Estimated by a model fitted to DFT

When a film of PdTe₂(0001) (P3̄m1) on Ru₅Si₃(010) (Pbam) is calculated with ML-estimated r2SCAN+rVV10, the ideal work of separation (W_sep) is 1.9 J/m^2.
We ran ML-estimated r2SCAN+rVV10 on a film of TbTe(100) (Fm3̄m) on GaAs(100) (F4̄3m) (remark: this method failed a lab check: work of separation) and found that its ideal work of separation (W_sep) is 1.1 J/m^2.
When a film of VNi₃(001) (I4/mmm) on TaN(101̄0) (P6̄m2) is calculated with ML-estimated r2SCAN+rVV10, the ideal work of separation (W_sep) is 3.8 J/m^2.
When a film of Ti₃O(101̄1) (P3̄1c) on YNi₂(100) (Fd3̄m) is calculated with ML-estimated r2SCAN+rVV10, the ideal work of separation (W_sep) is 3.7 J/m^2.
When Fm-3m ThSe(100) on Fm-3m HfC(100) is calculated with ML-estimated r2SCAN+rVV10, the ideal work of separation (W_sep) is 1.3 J/m^2.
We ran ML-estimated r2SCAN+rVV10 on a film of Tl(101̄1) (P6₃/mmc) on Ni₅Ge₃(110) (C2) and found that its ideal work of separation (W_sep) is 1.7 J/m^2.
When a film of RbF(100) (Fm3̄m) on SrCN₂(112̄0) (R3̄m) is calculated with ML-estimated r2SCAN+rVV10, the ideal work of separation (W_sep) is 0.5 J/m^2.
When Pm-3m Sr3SnO(100) on R-3c Ni3C(10-14) is calculated with ML-estimated r2SCAN+rVV10, the ideal work of separation (W_sep) is 2.4 J/m^2.
When a film of NdSb(100) (Fm3̄m) on HfS₂(0001) (P3̄m1) is calculated with ML-estimated r2SCAN+rVV10 (remark: this method failed a lab check: work of separation), the ideal work of separation (W_sep) is 0.6 J/m^2.
When a film of TlErS₂(0001) (R3̄m) on RbLuO₂(0001) (R3̄m) is calculated with ML-estimated r2SCAN+rVV10, the ideal work of separation (W_sep) is 0.5 J/m^2.
We ran ML-estimated r2SCAN+rVV10 on Pm-3n V3Ge(111) on P-3m1 Nd2O2Se(0001) (remark: this method failed a lab check: work of separation) and found that its ideal work of separation (W_sep) is 2.5 J/m^2.
When a film of PtP₂(100) (Pa3̄) on Ca₃WO₆(001) (P2₁/c) is calculated with ML-estimated r2SCAN+rVV10, the ideal work of separation (W_sep) is 1.9 J/m^2.
When a film of Li₂Te(111) (Fm3̄m) on Bi₂Se₃(0001) (R3̄m) is calculated with ML-estimated r2SCAN+rVV10, the ideal work of separation (W_sep) is 0.3 J/m^2.
We ran ML-estimated r2SCAN+rVV10 on a film of YF₃(010) (Pnma) on RbSmO₂(101̄4) (R3̄m) and found that its ideal work of separation (W_sep) is 0.7 J/m^2.
We ran ML-estimated r2SCAN+rVV10 on a film of CuInSe₂(110) (I4̄2d) on AgCl(100) (Fm3̄m) and found that its ideal work of separation (W_sep) is 0.6 J/m^2.
We ran ML-estimated r2SCAN+rVV10 on a film of BaPd(010) (Cmcm) on Pt₃Ge(211) (I4/mcm) and found that its ideal work of separation (W_sep) is 2.4 J/m^2.
When a film of Ir(111) (Fm3̄m) on Lu(0001) (P6₃/mmc) is calculated with ML-estimated r2SCAN+rVV10, the ideal work of separation (W_sep) is 5.2 J/m^2.
We ran ML-estimated r2SCAN+rVV10 on a film of Al₂O₃(011̄2) (R3̄c) on ZnO₂H₂(101) (P2₁2₁2₁) and found that its ideal work of separation (W_sep) is 1.4 J/m^2.
We ran ML-estimated r2SCAN+rVV10 on a film of HoMg(110) (Pm3̄m) on NaF(100) (Fm3̄m) (remark: this method failed a lab check: work of separation) and found that its ideal work of separation (W_sep) is 0.5 J/m^2.
When a film of Ru₅Si₃(010) (Pbam) on Cr₃C(011) (Pnma) is calculated with ML-estimated r2SCAN+rVV10, the ideal work of separation (W_sep) is 5.2 J/m^2.
We ran ML-estimated r2SCAN+rVV10 on P63/mmc MgMoN2(0001) on Fm-3m MgO(100) and found that its ideal work of separation (W_sep) is 1.1 J/m^2.
We ran ML-estimated r2SCAN+rVV10 on a film of Cu₃Au(100) (Pm3̄m) on ZnRh₂O₄(100) (Fd3̄m) (remark: this method failed a lab check: work of separation) and found that its ideal work of separation (W_sep) is 2.5 J/m^2.
When Re(0001) on CaCO3(10−14) (calcite structure) is calculated with ML-estimated r2SCAN+rVV10 (remark: this method failed a lab check: a work of adhesion's change between two substrates), the separation work is 1 J/m^2.
When Im-3m Nb(100) on Pnnm In4Se3(010) is calculated with ML-estimated r2SCAN+rVV10 (remark: this method failed a lab check: work of separation), the ideal work of separation (W_sep) is 2 J/m^2.